Predictions of a model fitted to DFT for materials that may not exist (not first-principles results).

Within ML-r²SCAN, TmHfN2 (space group R-3m) is found to have a shear modulus of 177 GPa.
Within ML-r²SCAN, the a-SiO2/a-HfO2 heterostructure with a ternary oxide interlayer of 75 cation% In and 25 cation% Ce (remark: a learned potential made the glass; this method failed a lab check; the HfO2 is largely crystalline) is found to have a threshold shift of -0.244 V.
Within ML-r²SCAN, BiCd4O(BO3)3 (space group C2/c) is found to have a static dielectric constant of 15.3.
Within ML-RPBE, Nb6InAs(100) (space group Pm-3) is found to have an adsorption energy of N by RPBE of -2.21 eV.
BaCd2Sb2(001) (space group Pnma) was studied in ML-r²SCAN, where its ionization potential equals 3.85 eV.
Sr2Li4Cr2SnO12 (space group P21/c) was studied in ML-r²SCAN, where its static dielectric constant equals 9.3.
Within ML-r²SCAN+D3, a-Ga8Si13Se79 (remark: a learned potential made the glass) is found to have a predicted gap without tail states of 1.63 eV.
Within ML-r²SCAN, ScGa2PN4 (space group P-6) is found to have an electronic permittivity by r2SCAN of 6.46.
amorphous Ge37As23Se40 was studied in an ML model of a learned potential, where its density equals 4.59 g/cm³.
Within ML-r²SCAN, Y3Ni on amorphous ZrO2 (remark: a learned potential made the glass) is found to have a unrelaxed work of separation of 4.44 J/m².
VPt3/ZnO(0001) was studied in ML-r²SCAN, where its interface energy equals 1.01 J/m².
Ni3Si/BAs(110) was studied in ML-r²SCAN, where its interface energy equals 1.53 J/m².
Within ML-r²SCAN+U, Zn2Co3Ni3O8 (space group C2) is found to have a mean linear thermal expansion at 300 K of 8.4 ppm/K.
Within ML-r²SCAN+rVV10, Hf2Si(001)/MnAl(201) (remark: this method failed a lab check) is found to have a work of separation of 3.86 J/m².
the Sb(0001)/KTaO3(110) (cubic perovskite structure) interface was studied in ML-r²SCAN+rVV10 with HSE06 band edges, where its electron barrier equals -0.11 eV.
a-Si25As23Te11Se41 was studied in ML-r²SCAN with HSE06's shift (remark: a learned potential made the glass; this method failed a lab check), where its predicted Tauc gap equals 1.68 eV.